Estimates from a network trained on simulations for real and hypothetical materials.

* AlGa$_{12}$Co$_{6}$Pd$_{6}$Rh [R3m]: ML-r2SCAN predicted bandgap 0.00 eV
* La$_{5}$NiS$_{4}$ [C2/m]: ML-r2SCAN predicted bandgap 0.00 eV